Properties predicted by machine learning for known or invented materials.

With ML-r²SCAN, we obtain for a (100)-oriented surface of La3PuTe2 [Cmmm, no. 65] a γ_surf of 0.6 J m-2.

With ML-r²SCAN, we obtain for the (0001) surface of SrYCo4 [P6/mmm] a work function φ of 2.3 eV.